Neural-network predictions for real and hypothetical materials (not calculations).

ML-r2SCAN+U run on LaGdTeO₆ (space group P3̄1c, No. 163), 300 K finished: isotopically pure lattice thermal conductivity = 4.5 W/(m K)
ML-r2SCAN+U run on ZnScW3O8 (space group Cc) finished: shear modulus = 56 GPa